Estimates for ideal, clean interfaces

With ML-estimated r2SCAN+rVV10, we obtain for P6322 Ni3N(0001) on P-3m1 Ta2C(0001) an interface separation energy of 5.8 J m-2.